Estimates, from a fitted model

For each compound: ML-estimated thermal conductivity [W/(cm K)]; ML-estimated volume per atom [Å³]
Al2S4Sr: 0.0229 23.3
ErAsO4: 0.092 12.83
SnCl4: 0.0125 31.7
LaO6RbTi2: 0.0210 12.78
P2O4.98Be0.02: 0.0407 12.46
As7Cd6La2Te3Y3: 0.0133 26.3
YSi2HSe6: 0.0123 24.7
Ba2FeLaO5: 0.0223 16.87
Cu3NbS3.16Se0.84: 0.0297 20.7
Ca0.3012Pb0.7028Mg0.982Fe0.011Mn0.003C2O6: 0.0235 11.24
KMnCo2I2Br5: 0.0083 31.4
SrH4SO6: 0.0104 10.72
Ca8K2SSb4: 0.0135 31.8
AgLiSe: 0.0102 19.21
Rh4Si10Tb3Zr: 0.089 16.51
Yb1.7Cu0.3O3: 0.0391 12.42
ClPb: 0.085 29.1
AgCl3I2: 0.00429 30.8
Cd0.96Be0.04Te: 0.0280 32.8
SrFPbBiSe3: 0.0067 26.2
Hf0.95Tb0.05C0.982: 0.276 12.99
BeAl1.99Cr0.01O4: 0.312 8.13
RbSm(WO4)2: 0.0246 13.98
Fe4NiSb12 (space group Im-3): 0.0254 21.3
BPdRu: 0.167 11.47
S4Se9Sn5Ti3: 0.0095 23.6
LiGa2Te4Ag: 0.0145 29.1
La3CoAsS7: 0.0113 22.6
Na8Fe5Ag3Se3O9: 0.0218 15.48
GaNaSb2: 0.0178 27.6
Co0.8Mn0.2Si: 0.060 11.33
Ca4Al3GaO10: 0.0286 12.38